Estimates, from a fitted model

Using Y3PO7? Its ML-estimated band gap is 6.3 eV. Using Ba1.97Sr0.03NdNbO6? Its ML-estimated band gap is 4.0 eV. Using NaLuZnSe3? Its ML-estimated band gap is 2.5 eV. Using Zn3As1.76Sb0.24S6? Its ML-estimated band gap is 1.7 eV. Using EuSr2SbO6? Its ML-estimated band gap is 3.6 eV. Using Co0.08Ru0.92Sb2? Its ML-estimated band gap is 0.41 eV. Using F (fluorine)? Its ML-estimated band gap is 7.7 eV. Using EuVSi1.7Se0.3O6? Its ML-estimated band gap is 1.6 eV.